Surrogate-model predictions

α-Al₂O₃ (No. 167), substitutional C impurity at the O site paired with a substitutional Fe impurity at the Al site (C_{O}–Fe_{Al}); ML-estimated HSE06 (remark: shallow levels aren't counted); trap level E_t − E_v (0/−1) 3.67 eV